A fitted model's guesses (not first-principles results)

With ML-r²SCAN, we obtain for Li3La8Cu4AgO24 (P21/c) a κ_L,min of 1.21 W m⁻¹ K⁻¹. With ML-r²SCAN, we obtain for Ti7Ir (Immm) a stiffness matrix element C33 of 198 GPa. With ML-r2SCAN+rVV10, we obtain for strontium hexafluorosilicate (SrSiF6) (Pm) a c-axis hole effective mass of 8.3 m₀. With ML-r2SCAN, of the electrons alone, at long wavelengths, we obtain for TlBaAcSi3O9 (P-1) a refr. index of 1.76. Calculations on KNa2TlSe2 (Pnma) with ML-r²SCAN yield a splitting between the lowest and second-lowest conduction bands of 0.05 eV. With ML-r2SCAN shifted to the HSE06 gap, we obtain for RbEr(TaO4)F (C2/m) a birefringence value (Δn) at λ = 589 nm of 0.052. With ML-r²SCAN, we obtain for Ca2Ir4AlTa3 (P-4m2) a shear sound velocity of 1.95 km/s. With ML-r2SCAN with HSE06 band edges, we obtain for O vacancy in BiAlO3 (R-3c) (in the growth that favours it most) (remark: further charges may be stable) a defect formation energy of the -1 charge state for E_F at the valence band edge of 6.81 eV. Calculations on AgIn2SbS2 (Cmc21) (T = 300 K) with ML-r2SCAN+rVV10 yield an anharmonic linewidth/frequency (heat-capacity-weighted, %) of 3.82. Calculations on La8ZnAl2 (C2/m) with ML-r²SCAN yield an ε″ (interband, 5 eV) of 4.42. With ML-r2SCAN + SOC, we obtain for TlHg3As2I3 (Pbcm) a spin-splitting parameter α of the valence band of 0.0000 eV Å. With ML-r²SCAN, we obtain for CaCu2Al9 (C2/m) an electronic DOS at the Fermi energy of 0.347 per eV per atom.